Output of a DFT surrogate for materials that may not exist.

ML-r²SCAN + spin-orbit coupling gives YTlNa2Br6 [#146] a valence spin splitting coefficient α of 0.1112 eV Å.

ML-r²SCAN predicts that Ir2CuO5 [#194] has a spin polarisation at Fermi level of -39 %.